# ML estimates for known or invented materials

We ran ML-r²SCAN+rVV10 on a film of NiSi(001) on Cu2GeTe3(010) (remark: this method failed a lab check) and found that its work of separation is 1.24 J/m².
We ran ML-r²SCAN+rVV10 on Pnma GdGaO3(100) on Pmc21 AlGaN2(010) [wurtzite (10-10)] (remark: this method failed a lab check) and found that its work of separation is 2.11 J/m².
We ran ML-r²SCAN+rVV10 on a film of TiAlN2(001) [rock salt (100)] on La2Pd2O5(100) (remark: this method failed a lab check) and found that its work of separation is 2.48 J/m².
We ran ML-r²SCAN+rVV10 on a film of NdScO3(001) on MgSe(100) (remark: this method failed a lab check) and found that its work of separation is 1.19 J/m².
We ran ML-r²SCAN+rVV10 on a film of CoPt(100) on CaGeN2(101) (remark: this method failed a lab check) and found that its work of separation is 2.57 J/m².
We ran ML-r²SCAN+rVV10 on a film of MgSe2(100) on ZnAl2S4(111), coincidence cell 2 (remark: this method failed a lab check) and found that its work of separation is 0.84 J/m².
When P-6m2 TaN(11-20) on I41/amd TiO2(112) is calculated with ML-r²SCAN+rVV10 (remark: this method failed a lab check), the work of separation is 2.52 J/m².
When a film of KI(110) on GeAsSe(001) is calculated with ML-r²SCAN+rVV10 (remark: this method failed a lab check), the work of separation is 0.18 J/m².